Compound & Space group & Case & Method & Remark & Result \\
\hline
Ba3 O8 Ta2 & C2/c & - & ML-r2SCAN & - & ε(0) 12.4 \\
alpha-aluminium & - & Ga as a dilute alloying solute & ML-r2SCAN & - & solution energy referenced to the solute's elemental chemical potential 0.30 eV \\
1L-phosphorene/Co(10-10) interface & - & - & ML-r2SCAN+rVV10 & - & unrelaxed W_sep 3.82 J m⁻² \\
Ag2 Cd1 Se4 Si1(230) & Pmn2_1 & from the bulk band edges & ML-r2SCAN & - & E_vac − E_VBM 5.45 eV \\
Ni3Ir8Pd & I-42m & (102) surface & ML-BEEF-vdW, on RPBE's structures & - & E_ads(O) from BEEF-vdW 0.25 eV \\
interface of Ba0.5Ca0.5TiO3 with Sr0.5Pb0.5Hf0.75Ge0.25O3, coherently strained to (001)-oriented GdScO3 & - & - & an ML model of a dielectric-dependent hybrid+SOC & this method failed a lab check & CBO (Sr0.5Pb0.5Hf0.75Ge0.25O3 relative to Ba0.5Ca0.5TiO3) 1.44 eV \\
Co3 Ni1 S4 & I-42m & - & ML-r2SCAN, from the Fermi surface & - & mean plasma frequency 2.07 eV \\
B2 Ba2 Ca1 O6 & C2/m & Pd on the Ca site (Pd_Ca) & ML-HSE06 & further charges may be stable & acceptor ionization energy (−1/0) 3.84 eV \\
Cl1 O1(221) & C2/c & - & ML-r2SCAN+rVV10 & - & E_vac − E_VBM 7.67 eV \\
a-S25Sb15Al10Se50 & - & - & ML-r2SCAN with HSE06's shift & a learned potential made the glass; this method failed a lab check & predicted Tauc optical gap 1.51 eV \\
Ge2 Mg2 Se6(10-10) & P-31c & - & ML-r2SCAN+rVV10 & - & E_vac − E_VBM 5.95 eV \\
CaSnO3(010) [Pnma] on a CsAu(100) [Pm-3m] substrate & - & - & ML-r2SCAN+rVV10 & this method failed a lab check & work of separation 0.99 J m⁻² \\